Approximate values from a learned model for real and hypothetical materials.

* trigonal Na2CdBi2Mo2O11 in P3: ML-r²SCAN r2SCAN-calculated ε_inf 4.49
* orthorhombic Ta4Al3Ag2NO14 in P222: ML-r²SCAN r2SCAN-calculated ε_inf 4.70
* monoclinic SbS2 in C2/m: ML-r²SCAN r2SCAN-calculated ε_inf 10.9
* orthorhombic ZnSn3As8O16 in F222: ML-HSEsol optical dielectric constant 3.87